Estimates from a network trained on simulations for materials that may not exist (not calculations):

ML-r2SCAN+U gives Co-Cl boracite (Co₃B₇O₁₃Cl) [R3c, rhombohedral] an effective mass of electrons of 38 mₑ.